{"compound": "Te4O", "space_group": "Fdd2", "method": "ML-r2SCAN", "shear modulus [GPa]": 8.3}